Estimates for ideal, clean interfaces

At the ML-predicted r²SCAN+rVV10 level, a cubic HfMo₂(100)/orthorhombic ScGe(111) junction shows a W_sep of 3.43 J/m^2.
According to ML-predicted r²SCAN+rVV10, P-3m1 MgCl2(0001) on Fddd Sc2S3(001) has a W_sep of 0.24 J/m^2.
At the ML-predicted r²SCAN+rVV10 level, a cubic ZrW₂(110)/hexagonal Dy(101̄0) junction shows a W_sep of 3.72 J/m^2.
At the ML-predicted r²SCAN+rVV10 level, P4/mbm Mo3B2(100) on P-6m2 NbN(10-11) shows a W_sep of 4.29 J/m^2.
According to ML-predicted r²SCAN+rVV10, a cubic LiGa(111)/cubic Ar(111) junction (remark: this method failed a lab check: work of separation) has a W_sep of 0.08 J/m^2.
According to ML-predicted r²SCAN+rVV10, a rhombohedral RbLaS₂(0001)/tetragonal HfO₂(101) junction has a W_sep of 0.21 J/m^2.
According to ML-predicted r²SCAN+rVV10, a cubic MgAg(100)/hexagonal Co(0001) junction has a W_sep of 2.67 J/m^2.
At the ML-predicted r²SCAN+rVV10 level, an orthorhombic Sr₂Ta₂O₇(010)/orthorhombic KCuO₂(110) junction shows a W_sep of 0.66 J/m^2.
According to ML-predicted r²SCAN+rVV10, P21/c Pd7Se2(10-1) on Fm-3m Ir2P(100) has a W_sep of 3.4 J/m^2.
According to ML-predicted r²SCAN+rVV10, a cubic TiIr₃(111)/hexagonal AlB₂(0001) junction has a W_sep of 4.81 J/m^2.
At the ML-predicted r²SCAN+rVV10 level, a tetragonal Mo₃B₂(201)/hexagonal VB₂(101̄2) junction shows a W_sep of 5 J/m^2.
At the ML-predicted r²SCAN+rVV10 level, Ga(010) on YVO4(110) (zircon structure) (remark: this method failed a lab check: a work of adhesion's change between two substrates) shows a W_sep of 0.61 J/m^2.
At the ML-predicted r²SCAN+rVV10 level, a hexagonal Pm(0001)/rhombohedral Pt₂Te₃(0001) junction shows a W_sep of 1.98 J/m^2.
At the ML-predicted r²SCAN+rVV10 level, Im-3 IrP3(100) on Pnma CaSnO3(010) shows a W_sep of 1.38 J/m^2.
At the ML-predicted r²SCAN+rVV10 level, a cubic GaAs(110)/cubic LiBr(110) junction shows a W_sep of 0.62 J/m^2.
According to ML-predicted r²SCAN+rVV10, I4/mmm Ba2ZnN2(101) on P63/mmc BN(0001) has a W_sep of 0.31 J/m^2.